Learned estimates of DFT results for real and hypothetical materials:

Task: estimate the ML model of the study of adsorption in HSE06 (starting from r2SCAN's structures) result for the (201) surface of Ti8Si [Cmmm].
Answer: E_ads(O) from HSE06 -3.58 eV